Machine-learning estimates, not calculations

surrogate r2SCAN+rVV10 gives SrRuO3(010) (Pnma) on Ni3Si(100) (Pm-3m) an interfacial work of separation of 3.5 J m-2.

surrogate r2SCAN+rVV10 gives Ir(111) in contact with NiGe(210) (remark: this method has passed no lab check, and failed one on pairs that react) an interfacial work of separation of 3.4 J m-2.

surrogate r2SCAN+rVV10 predicts that P6/mmm TaB2(10-11) on Pmmn Cu3Sn(001) has an interfacial work of separation of 2 J m-2.

surrogate r2SCAN+rVV10 predicts that LuMg(111) (Pm-3m) on IrO2(110) (P4_2/mnm) has an interfacial work of separation of 5.5 J m-2.

surrogate r2SCAN+rVV10 predicts that Ti(10-10) (P6_3/mmc) on PdAs2(100) (Pa-3) has an interfacial work of separation of 3.6 J m-2.

surrogate r2SCAN+rVV10 gives Pt2Ge3(100) (Pnma) on Zr5Te6(10-10) (P-3m1) an interfacial work of separation of 1.9 J m-2.

surrogate r2SCAN+rVV10 predicts that PrB6(111) (Pm-3m) on Ni3Sn4(100) (C2/m) has an interfacial work of separation of 2.1 J m-2.

surrogate r2SCAN+rVV10 predicts that Ta6S(10-1) (C2/c) on LiCl(100) (Fm-3m) (remark: this method failed a lab check: work of separation) has an interfacial work of separation of 0.7 J m-2.